Estimates, from a fitted model

Product: Ta2BC
ML-estimated bulk modulus: 286 gigapascals